# A fitted model's guesses for known or invented materials

Task: estimate the ML-r2SCAN meta-GGA result for Ga$_3$La$_2$ (space group No. 164).
Answer: formation energy from the elements -0.7 eV/atom

Task: estimate the ML-r2SCAN meta-GGA result for PdSb$_2$ in contact with InP (001).
Answer: specific interfacial energy 0.8 J/m^2